{"formula": "amorphous B38Sr29Lu17Al16 oxide", "xc": "ML-DFT (r2SCAN)", "remark": "a learned potential made the glass", "ε(0)": 9}
{"formula": "amorphous Sn57Si29Zn14 oxide", "xc": "ML-DFT (r2SCAN)", "remark": "a learned potential made the glass", "ε(0)": 11}
{"formula": "Y-B-O glass (cation ratio Y:B = 73:27)", "xc": "ML-DFT (r2SCAN)", "remark": "a learned potential made the glass", "ε(0)": 15}
{"formula": "indium sodium gallium germanium oxide glass (In0.47Na0.28Ga0.13Ge0.12O1.28)", "xc": "ML-DFT (r2SCAN)", "remark": "a learned potential made the glass", "ε(0)": 12}